crystal & space group & method & G [GPa] \\
\hline
Nb12Zr2N & R3 & ML-DFT (r2SCAN) & 31 \\
AgCo4Sc5 & P4/mmm & ML-DFT (r2SCAN) & 56 \\